| formula | symmetry | system | theory | remark | result |
|---|---|---|---|---|---|
| trigonal lanthanum oxysulfide (0001)/cubic titanium nickel tin (110) interface | - | - | ML-r2SCAN+rVV10 | this method failed a lab check | work of separation 1.70 J/m² |
| VFe/AlGaAs2(110) | - | - | ML-r2SCAN with HSE06 band edges | this method failed a lab check | electron barrier 0.72 eV |
| HfPbZr4 | Imma | - | ML-DFT-r2SCAN | - | plasma frequency 2.79 eV |
| In0.4375Ga0.5625As/ZnSe0.0625Te0.9375 heterojunction, strained to In0.75Al0.25As (001) | - | - | ML-HSE06 with spin–orbit coupling | this method failed a lab check | electron barrier from the first layer into the second 1.34 eV |
| SrLaNbIn2F15 | R3m | - | ML-DFT-HSE06 | - | estimated band gap 2.16 eV |
| Zn3Ga6Co9Sn2 (100) surface | Im-3m | - | ML-r2SCAN+rVV10 | - | surface energy 1.65 J/m² |
| palladium(001)/Ca-terminated calcium stannate (010) interface | - | - | ML-r2SCAN+rVV10 with HSE06 band edges | - | electron barrier 1.17 eV |
| Cs3Sc3PoSe5 | P21/m | neutral Se vacancy (V_Se), selenium chemical potential at its upper limit | ML-DFT-r2SCAN | - | formation energy 4.43 eV |
| orthorhombic BaPd(010) deposited on tetragonal lead titanate (100) | - | - | ML-r2SCAN+rVV10 with HSE06 band edges | this method failed a lab check | electron barrier 0.21 eV |
| SiB5C | Cm | neutral C vacancy (V_C), carbon chemical potential at its upper limit | ML-DFT-r2SCAN | - | formation energy 3.44 eV |
| Ba3Cu4Sb4 | C2/m | - | ML-r2SCAN+rVV10 | - | bulk modulus 53 GPa |
| crystalline NbCa on top of hafnium oxide, with 2 interfacial O atoms per nm² | - | - | ML-DFT-r2SCAN | a learned potential made the glass | unrelaxed work of separation 3.36 J/m² |
| largely disordered PbPd on top of alumina | - | - | ML-DFT-r2SCAN | a learned potential made the glass | unrelaxed work of separation 0.35 J/m² |
| stack with a mixed oxide of zirconium (75%) and praseodymium (25%) between amorphous SiO2 and amorphous HfO2 | - | - | ML-DFT-r2SCAN | a learned potential made the glass; this method failed a lab check; the HfO2 is largely crystalline | threshold shift -0.240 V |
| amorphous tungsten niobium silicon oxide (W0.57Nb0.26Si0.17O2.7) | - | - | ML-DFT-r2SCAN | a learned potential made the glass | static dielectric constant 10.8 |
| In0.4375Al0.5625As0.375Sb0.625/In0.5625Ga0.4375As0.625Sb0.375 heterojunction, strained to GaSb (001) | - | - | ML-HSE06 with spin–orbit coupling | this method failed a lab check | electron barrier from the first layer into the second -0.77 eV |
| amorphous Zr73Fe27 | - | - | ML-DFT-r2SCAN | a learned potential made the glass | formation energy 0.10 eV/atom |
| PdPtAl | P-62m | - | ML-DFT-PBEsol | - | bulk modulus 199 GPa |
| Cs2GeS3 (10-1) surface | C2/m | - | ML-r2SCAN+rVV10 | - | surface energy 0.23 J/m² |
| La2MgGeO6 | P21/c | - | ML-DFT-r2SCAN | - | electronic permittivity by r2SCAN 4.32 |
| Cd0.25Mg0.75Se0.6875Te0.3125/Hg0.25Mg0.75Se on InAs(110) | - | - | ML-HSE06 with spin–orbit coupling | this method failed a lab check | hole barrier from the first layer into the second 0.27 eV |
| LaGaO3/SrZr0.5Hf0.5O3 on Ba0.5Sr0.5TiO3(001) | - | - | an ML model of a dielectric-dependent hybrid with spin–orbit coupling | this method failed a lab check | hole barrier from the first layer into the second 0.46 eV |
| C2H3Hg2S5P | P21/c | - | ML-r2SCAN+rVV10 | - | bulk modulus 18.9 GPa |
| TbB3O6 (terbium metaborate) | Pbcn | - | ML-r2SCAN, quasi-harmonic to first order | - | mean linear thermal expansion at 300 K by r2SCAN 6.1 10⁻⁶/K |